Neural-network predictions:

ML-DFT (r2SCAN) run on C16H17ClN2O3 (space group P-1), neutral O vacancy, O-rich finished: E_form = 2.03 eV
ML-DFT (r2SCAN) run on Ag₄CaSc₃ (space group P4/mmm), neutral V(Sc) defect, Sc-rich finished: E_form = 1.72 eV
ML-DFT (r2SCAN) run on ORa₃Sn (space group Pm-3m), neutral V(O) defect, O-rich finished: E_form = 6.47 eV
ML-DFT (r2SCAN) run on Y3Rh2Sn4 (space group C2/m), neutral Rh vacancy, Rh-rich finished: E_form = 1.63 eV
ML-DFT (r2SCAN) run on Ge₃N₅Sc (space group P2₁/m), neutral V(N) defect, N-rich finished: E_form = 1.76 eV
ML-DFT (r2SCAN) run on Pd2Ag6Au3 (space group P-1), neutral Ag vacancy, Ag-rich finished: E_form = 0.81 eV
ML-r2SCAN+rVV10 run on Fe₄Se₃Te (space group C2), neutral V(Se) defect, Se-rich finished: E_form = 3.26 eV
ML-DFT (r2SCAN) run on Fe₂LaS₄ (space group Fd-3m), neutral V(S) defect, S-rich finished: E_form = 2.21 eV
ML-r2SCAN+rVV10 run on AgPbSbS3 (space group Pmm2), neutral S vacancy, S-rich finished: E_form = 1.52 eV
ML-DFT (r2SCAN) run on Pa₆Si₁₀TaV (space group P4/mmm), neutral Vac(V) defect, V-rich finished: E_form = 2.05 eV
ML-DFT (r2SCAN) run on barium antimonate (space group P-31m), neutral V(Ba) defect, Ba-rich finished: E_form = 12.95 eV
ML-DFT (r2SCAN) run on CaCdO₂Se₂Sr₂ (space group P3m1), neutral V(Ca) defect, Ca-rich finished: E_form = 7.68 eV
ML-r2SCAN+U run on MnO₅Rb₂Sc (space group Ima2), neutral V(Sc) defect, Sc-rich finished: E_form = 12.16 eV
ML-DFT (r2SCAN) run on Sr6HfZr2O12 (space group P-42m), neutral Zr vacancy, Zr-rich finished: E_form = 15.72 eV
ML-r2SCAN+rVV10 run on Ac₈Se₉ (space group R-3m), neutral V(Se) defect, Se-rich finished: E_form = 5.01 eV
ML-DFT (r2SCAN) run on Hf3SiO8 (space group I-42m), neutral Si vacancy, Si-rich finished: E_form = 13.26 eV
ML-DFT (r2SCAN) run on Mg2BeB13C3N9 (space group P1), neutral N vacancy, N-rich finished: E_form = 6.58 eV
ML-r2SCAN+U run on Al₇O₂₄VY₈ (space group P-1), neutral Vac(Y) defect, Y-rich finished: E_form = 7.79 eV
ML-DFT (r2SCAN) run on Er8TmCo3Si2Ge (space group Pca21), neutral Co vacancy, Co-rich finished: E_form = 0.68 eV
ML-r2SCAN+rVV10 run on Pd3Sc2S6 (space group P63/mmc), neutral S vacancy, S-rich finished: E_form = 2.01 eV
ML-r2SCAN+U run on zinc ferrite (space group Fd-3m), neutral V(O) defect, O-rich finished: E_form = 4.40 eV
ML-DFT (r2SCAN) run on Ca₄Li₈Mo₆O₂₉Sc₂ (space group C2), neutral V(O) defect, O-rich finished: E_form = 3.98 eV
ML-r2SCAN+U run on Mg14FeMnO16 (space group P4/mmm), neutral Mg vacancy, Mg-rich finished: E_form = 3.36 eV
ML-DFT (r2SCAN) run on LaMg2Al2IrPd (space group Fm-3m), neutral Pd vacancy, Pd-rich finished: E_form = 2.43 eV